ZnO in P6₃mc, no. 186, Cr substitutional on Zn (Cr_Zn) | ML-HSE06 (remark: further charges may be stable) | transition level above valence band (+1/0): 2.2 eV
AlGaAs (Al content 68.75%)/GaP heterojunction on GaAs(001) | ML-HSE06+SOC (remark: this method failed a lab check) | hole barrier from the first layer into the second: -0.1 eV
C₆H₁₂Zr in P4̄, no. 81 | ML-r²SCAN+rVV10 | shear modulus: 7 GPa
amorphous Si92Ta8 oxide | ML-r²SCAN (remark: a learned potential made the glass) | static dielectric constant: 4.3
Mg₅Ni₆B in Immm, no. 71, (123) slab | ML-r²SCAN | surface energy: 1.5 J/m2
TlLuSe₂ in R3̄m, no. 166, Nb substitutional on Lu (Nb_Lu), defect formation energy minimized over growth conditions | ML-r²SCAN+rVV10 with HSE06 band edges (remark: further charges may be stable) | formation energy with Fermi level in mid gap: 0.7 eV
Sc₅Ge₃(101̄0) [P6₃/mcm]/LiGa(111) [Fd3̄m] interface, coincidence cell 4 | ML-r²SCAN+rVV10 (remark: this method failed a lab check) | work of separation: 1.9 J/m²
In₀.₅Al₀.₅As₀.₅Sb₀.₅/In₀.₁₂₅Al₀.₈₇₅As₀.₄₃₇₅Sb₀.₅₆₂₅ heterojunction on GaSb(001) | ML-HSE06+SOC (remark: this method failed a lab check) | hole barrier from the first layer into the second: 0.0 eV
Pd₂Si(0001) covered by La(111) | ML-r²SCAN+rVV10 (remark: this method failed a lab check) | work of separation: 3.0 J/m²
MnAu₃Al₂ in Cmmm, no. 65 | ML-GGA-PBEsol | phonon-limited resistivity at 300 K: 22 μΩ cm
CaCo2O4 in Pnma | ML-r²SCAN (remark: without LO-TO splitting) | top optical phonon: 696 cm-1
CaRu₂O₆ in P3̄1m, no. 162, V_Ca migration, ion charge: 2, path: the easiest | ML-HSE06 on a learned potential's paths | migration barrier: 2.1 eV